Estimates for ideal, clean interfaces

{"compound": "Ag2GeS3(110) [Cmc2_1] on top of indium antimonide (100) [F-43m]", "method": "surrogate r²SCAN+rVV10", "work of separation (WoS) [J/m²]": 1}
{"compound": "scandium trialuminide (100) [Pm-3m] on top of CaZn2As2(10-11) [P-3m1]", "method": "surrogate r²SCAN+rVV10", "remark": "this method failed a lab check: work of separation", "work of separation (WoS) [J/m²]": 1.2}
{"compound": "lutetium tantalate (010) [P2/c] on top of sodium oxide (111) [Fm-3m]", "method": "surrogate r²SCAN+rVV10", "work of separation (WoS) [J/m²]": 0.6}
{"compound": "cobalt(10-11) [P6_3/mmc] on top of Ba2TiSi2O8(100) [P4bm]", "method": "surrogate r²SCAN+rVV10", "remark": "this method failed a lab check: work of separation", "work of separation (WoS) [J/m²]": 0.8}
{"compound": "ruthenium(10-10) [P6_3/mmc] on top of indium fluoride (11-20) [R-3c]", "method": "surrogate r²SCAN+rVV10", "remark": "this method failed a lab check: work of separation", "work of separation (WoS) [J/m²]": 1.4}
{"compound": "NbPd3(101) [I4/mmm] on top of lithium arsenide (10-10) [P6_3/mmc]", "method": "surrogate r²SCAN+rVV10", "remark": "this method failed a lab check: work of separation", "work of separation (WoS) [J/m²]": 2.1}
{"compound": "aluminum(110) [Fm-3m] on top of Cu3Al(100) [Pmmn]", "method": "surrogate r²SCAN+rVV10", "work of separation (WoS) [J/m²]": 2.3}
{"compound": "AlTi4N3(0001) [P6_3/mmc] on top of ditellurium pentoxide (001) [P2_1]", "method": "surrogate r²SCAN+rVV10", "remark": "this method failed a lab check: work of separation", "work of separation (WoS) [J/m²]": 4}